trigonal LuSe$_2$ in P-3m1, #164 by ML-r²SCAN+rVV10 → lowest unscreened intraband plasma energy over electric-field directions 3.1 eV
orthorhombic TiNiCa$_2$O$_5$ in Ima2, #46 by ML-SCAN → net magnetization 0.00 Bohr magnetons per atom